ML-DFT (r2SCAN) gives Sc7Zn [P4/mmm] a plasma energy of 2.10 eV.
ML-DFT (r2SCAN) gives MnFeCuNi8W [No. 2] a plasma energy of 2.78 eV.